crystal; space group; system; method; remark; result
tetragonal Ba2Ca2As2O; I4/mmm, #139; -; ML-r2SCAN and r2SCAN+rVV10; -; static dielectric constant 20
BaSnF6(11-20) [R-3] on top of GaF3(10-11) [R-3c]; -; -; ML-r2SCAN+rVV10; this method failed a lab check; work of separation 1.0 J/m²
orthorhombic La2PdGa3; Fmmm, #69; -; ML-r2SCAN meta-GGA; -; shear modulus 29 GPa
tetragonal CaPd2Se3; P4_12_12, #92; neutral Se monovacancy (V_{Se}), Se-rich; ML-r2SCAN meta-GGA; -; formation energy 2.3 eV
BiInO3(100) [Pna2_1] covered by SnO(001) [P4/nmm]; -; -; ML-r2SCAN+rVV10 with HSE06 band edges; -; valence offset (film less substrate) 2.3 eV
Pm-3m LaAlO3(110) on F-43m BeSe(110); -; -; ML-r2SCAN+rVV10; this method failed a lab check; work of separation 1.7 J/m²
LaB6 contact to AlN(000-1); -; -; ML-r2SCAN meta-GGA; -; interface energy 2.4 J/m²
InNbO4; P2/c; neutral O vacancy, O-rich; ML-r2SCANh; -; formation energy 4.9 eV
amorphous antimony-tellurium-sulfur (31 at.% Sb, 20 at.% Te and 49 at.% S); -; -; ML-r2SCAN+rVV10; a learned potential made the glass; Young's modulus 21 GPa
CrRh3Li4; P2/m; -; ML-r2SCAN meta-GGA; -; shear modulus 42 GPa
monoclinic Ge2TeS; Pm, #6; interstitial Cl atom (Cl_{i}); an ML model of the study of a defect (r2SCAN+rVV10, against HSE06's band edges); further charges may be stable; defect's formation energy in mid-gap, under the growth that favours it 1.5 eV
β-Al0.75Ga1.25O3/β-Al0.75In0.25GaO3 on β-In0.5Ga1.5O3(001); -; -; an ML model of a dielectric-dependent hybrid + SOC; this method failed a lab check; electron barrier from the first layer into the second -0.1 eV
WSi2(001) [I4/mmm] on top of Ba4As2O(001) [I4/mmm]; -; -; ML-r2SCAN+rVV10 with HSE06 band edges; this method failed a lab check; electron barrier 0.3 eV
cubic Sr4BiK3O12; Im-3m, #229; -; ML-r2SCAN meta-GGA; -; predicted band gap 1.4 eV
orthorhombic Tc2O7; Pbca, #61; -; ML-r2SCAN meta-GGA; without LO-TO splitting; highest zone-center phonon frequency 1054 cm⁻¹
VSiTe3 (2L); -; -; ML-r2SCAN+rVV10; this method failed a lab check; work of separation 0.29 J/m²
monolayer ZrSe2 on VSe2; -; -; ML-r2SCAN+rVV10 with HSE06 band edges; this method failed a lab check; electron barrier 0.4 eV
Ge(110) [Fd-3m] covered by HfZrO4(001) [P2_1] [ferroelectric hafnia (100)], coincidence cell 3; -; -; ML-r2SCAN+rVV10 with HSE06 band edges; -; valence offset (film less substrate) -4.3 eV
MoTe2(0001) [P6_3/mmc] covered by BeSe(110) [F-43m]; -; -; ML-r2SCAN+rVV10 with HSE06 band edges; -; valence offset (film less substrate) -1.3 eV
K4Zn3SnF12; Im-3m; (211) surface; ML-r2SCAN meta-GGA; -; surface energy 0.4 J/m²
TaSi2(11−21) covered by Sn(100); -; -; ML-r2SCAN+rVV10; this method failed a lab check; work of separation 1.8 J/m²
Fe6SnSi; P4/mmm; -; ML-r2SCAN meta-GGA; -; formation energy 0.0 eV per atom
tetragonal LiInF4; I4_1/a, #88; F monovacancy (V_{F}); ML-DD-RSH-CAM; further charges may be stable; transition level above valence band (0/-1) 8.6 eV
orthorhombic TaSnAs; Amm2, #38; -; ML-DFT (PBEsol); -; bulk modulus 130 GPa